1. Ag2Cu6Ti2O (Fddd): ML-DFT-r2SCAN absorption cross section per unit volume of a small sphere in water from 400 to 700 nm 15.4 μm²/μm³
2. Mg8Pd3Ru4Pt4Au2 (Pmmm): ML-DFT-r2SCAN absorption cross section per unit volume of a small sphere in water from 400 to 700 nm 16.4 μm²/μm³
3. ZnZrAs2 (P4/mmm): ML-DFT-r2SCAN absorption cross section per unit volume of a small sphere in water from 400 to 700 nm 14.2 μm²/μm³
4. ReNi4Sc5 (P4/mmm): ML-DFT-r2SCAN absorption cross section per unit volume of a small sphere in water from 400 to 700 nm 19.7 μm²/μm³
5. Sc4C2O (R-3m): ML-DFT-r2SCAN absorption cross section per unit volume of a small sphere in water from 400 to 700 nm 14.2 μm²/μm³
6. Au2Sc2Zr (P-31m): ML-DFT-r2SCAN absorption cross section per unit volume of a small sphere in water from 400 to 700 nm 19.8 μm²/μm³
7. CuTe3AsRh6 (P-6m2): ML-DFT-r2SCAN absorption cross section per unit volume of a small sphere in water from 400 to 700 nm 14.3 μm²/μm³
8. AlNi2Mg (P63/mmc): ML-DFT-r2SCAN absorption cross section per unit volume of a small sphere in water from 400 to 700 nm 23.3 μm²/μm³
9. Ti4CoPd (P4/mmm): ML-DFT-r2SCAN absorption cross section per unit volume of a small sphere in water from 400 to 700 nm 13.2 μm²/μm³
10. V12WAl3 (Pmmm): ML-DFT-r2SCAN absorption cross section per unit volume of a small sphere in water from 400 to 700 nm 11.6 μm²/μm³
11. Ga4AgPdSc2 (R-3m): ML-DFT-r2SCAN absorption cross section per unit volume of a small sphere in water from 400 to 700 nm 15.3 μm²/μm³
12. SnPdZr2 (P21/m): ML-DFT-r2SCAN absorption cross section per unit volume of a small sphere in water from 400 to 700 nm 16.5 μm²/μm³